Rough figures, taken from calculations and perturbed at random.

The approximate r²SCAN with HSE06 band edges data give the hole barrier height for VGe2 in contact with InGaAs2(001) (remark: this method failed its lab check) as about 0.66 eV.
In this work, the hole barrier height for Re3B on ZnO(10-10) (remark: this method failed its lab check) at the approximate r²SCAN with HSE06 band edges level is about 1.67 eV.
[approximate r²SCAN+rVV10 with HSE06 band edges] The hole barrier height for a Tc(10-11)/MgAl2O4(111) Schottky contact (remark: this method failed a lab check: a barrier's change between two metals on one substrate) is 3.89 eV.
Within the approximate r²SCAN+rVV10 with HSE06 band edges approximation, the hole barrier height for a Ti3AlC2(0001)/Cu2O(111) Schottky contact (remark: this method failed a lab check: a barrier's change between two metals on one substrate) takes the value about 1.0 eV.
Entry for TiSb in contact with AlGaN2(0001) (remark: this method failed its lab check): approximate r²SCAN with HSE06 band edges hole barrier height = about 3.20 eV.
Property: hole barrier height; system: a Nb5Te4(100)/LuNbO4(010) Schottky contact (remark: this method failed a lab check: a barrier's change between two metals on one substrate); approximate r²SCAN+rVV10 with HSE06 band edges value: about 4.2 eV.
The table lists the approximate r²SCAN+rVV10 with HSE06 band edges hole barrier height for a MgPd(110)/YNiBi(110) Schottky contact (remark: this method failed a lab check: a barrier's change between two metals on one substrate) as 0.4 eV.
The approximate r²SCAN+rVV10 with HSE06 band edges hole barrier height for P42/mnm MoO2(100) on R-3m CaGa2As2(10-14) (remark: this method failed a lab check: a barrier's change between two metals on one substrate) is 0.1 eV.
Using approximate r²SCAN+rVV10 with HSE06 band edges, we find that the hole barrier height for a Ta3B2(110)/SnS2(0001) Schottky contact (remark: this method failed a lab check: a barrier's change between two metals on one substrate) is 1.76 eV.
The approximate r²SCAN+rVV10 with HSE06 band edges functional places the hole barrier height for Bi2Se3 monolayer contacted by Hf(0001) (remark: the sheet didn't stay whole; this method failed a lab check: a barrier's change between two contacts, against spectra) at about 1.34 eV.
The entry for Nb3Pt in contact with 3C-SiC(110) (remark: this method failed its lab check) records the approximate r²SCAN with HSE06 band edges hole barrier height as about 1.94 eV.
For a Ge7Sn channel with an a-Pr0.7Al0.3O1.5 dielectric (remark: a learned potential made the glass; this method failed its lab check; 4f levels left out), we find the approximate r²SCAN with hybrid band edges barrier height for holes going from Ge7Sn to Pr0.7Al0.3O1.5 to be about 1.6 eV.
As for a TaO2(100)/InTaO4(010) Schottky contact (remark: this method failed a lab check: a barrier's change between two metals on one substrate), the hole barrier height with approximate r²SCAN+rVV10 with HSE06 band edges comes out at 5.01 eV.
Our approximate r²SCAN with HSE06 band edges estimate of the hole barrier height for RhBi in contact with Si(110) (remark: this method failed its lab check) is 0.5 eV.
The approximate r²SCAN with HSE06 band edges hole barrier height for NiP3 in contact with Ge(100) (remark: this method failed its lab check) is about 0.49 eV.
